Output of a DFT surrogate for materials that may not exist.

## Sc2Pt9Bi [P4/mmm, no. 123]
ML-r²SCAN results
shear modulus: 73 GPa

## Li4Mg4Ge2TeS [P42/nnm]
ML-r²SCAN results
shear modulus: 34.8 GPa